Properties predicted by machine learning for known or invented materials

crystal, symmetry, method, energy at which direct absorption first reaches 10 per micrometre [eV]
BaCaZnTe₃, Cmcm, ML-r2SCAN+rVV10 shifted to the HSE06 gap, 3.30
La3ScO4Br2F2, Pnma, ML-r2SCAN shifted to the HSE06 gap, 6.25
FeNiO₂, R3m, ML-r2SCAN+U shifted to the HSE06 gap, 2.89
ScHS, P-6m2, ML-r2SCAN shifted to the HSE06 gap, 2.50
Y₄In₂Ge₃S₉, P3₁, ML-r2SCAN shifted to the HSE06 gap, 2.28
CeZr₁₁O₂₄, Cm, ML-r2SCAN shifted to the HSE06 gap, 4.61
Fr₃AgF₆, I4/mmm, ML-r2SCAN shifted to the HSE06 gap, 3.13
C₁₈H₁₈F₂N₂O₂, P-1, ML-r2SCAN+rVV10 shifted to the HSE06 gap, 4.22
Ca₄SbBr₅, Immm, ML-r2SCAN+rVV10 shifted to the HSE06 gap, 2.96
Se₆H₆CdPNO₃, P-1, ML-r2SCAN+rVV10 shifted to the HSE06 gap, 3.16
Rb₃CuBr₆, P2₁/c, ML-r2SCAN+U+rVV10 shifted to the HSE06 gap, 1.40
Bi₂O₂(SO₄), Pnma, ML-r2SCAN+rVV10 shifted to the HSE06 gap, 5.03
Rb₄InBr₅, I4, ML-r2SCAN+rVV10 shifted to the HSE06 gap, 4.12
ordered Cs₂.₅Na₀.₅As, P6₃/mmc, ML-r2SCAN+rVV10 shifted to the HSE06 gap, 1.59
Cr₃Ag₉P₁₀W₂O₃₈, C2/m, ML-r2SCAN+U shifted to the HSE06 gap, 3.27
K₃Sc₂BiO₆, P-1, ML-r2SCAN shifted to the HSE06 gap with spin–orbit coupling, 4.11
SrZn(HfN₂)₂, Pbca, ML-r2SCAN shifted to the HSE06 gap, 3.45
Ca₂AgMn₃F₁₂, C2/m, ML-r2SCAN+U shifted to the HSE06 gap, 3.55
Tl₃VBr₆, P2₁/c, ML-r2SCAN+U+rVV10 shifted to the HSE06 gap, 3.02
RbAg₂VO₄, I-42m, ML-r2SCAN shifted to the HSE06 gap, 3.97
Tl₂PuCl₆, R-3, ML-r2SCAN+rVV10 shifted to the HSE06 gap, 3.83
Ce₂MnZnO₆, P3₁12, ML-r2SCAN+rVV10 shifted to the HSE06 gap, 2.23
Pt₂SnO₆, C2/m, ML-r2SCAN+rVV10 shifted to the HSE06 gap, 4.05
Ba₁₆Ce₂Te₇S₂O₄₂, P-4, ML-r2SCAN shifted to the HSE06 gap, 6.05